Estimates, from a fitted model

Columns: ML-estimated static dielectric constant; ML-estimated band gap E_g [electron volts]
C₅In₆ is 19.2 1.01
BiTa₀.₇₉Nb₀.₂₁Ca₀.₀₀₇V₀.₀₀₆O₄.₀₂₂ is 73 3.25
KGdP₂O₇ is 7.8 6.55
Cs₂CuS₂O₈ is 5.6 2.99
La0.2Y1.8O3 is 13.1 5.74
KHS₂O₇ is 5.5 7.62
ZrTa₂NiO₈ is 26.1 3.47
Ba₂TbNbCe₀.₀₀₇₂Pr₀.₀₁₀₈O₆.₀₄ is 41.3 3.74
Ga2O25Se6SnTi4 is 25.3 3.28
Sr8As2Se13 is 12.4 1.83
GaAs₀.₆₁Sb₀.₃₉ is 14.6 0.81
monoclinic Mg₄ErBi₂.₉₅Nb₀.₀₅O₁₀ (Cm) is 25.5 3.44
MnNb₄PbO₁₃ is 69 2.19
PbTi0.62Sn0.38O3 is 653 3.39
CeSm₅IO₁₁ is 17.7 3.21
tetragonal CaTi₂PbO₆ (P4mm) is 408 3.50
monoclinic CaGd₂GeO₆ (P2₁/c) is 17.5 5.44
Ge₃As₂ is 26.3 0.78
orthorhombic CaTi₂(BSe₄)₂ (Pnma) is 19.0 1.00
AgTa0.2Sb0.8O3 is 23.6 2.55
Cu₄AgP₃O₁₂ is 8.6 2.20
monoclinic Ba₂MoAs₂O₁₀ (P2₁/c) is 10.7 3.39
SrCa₃Ta₂O₉ is 21.3 4.77
Tb₂Pb₂O₇ is 23.3 2.63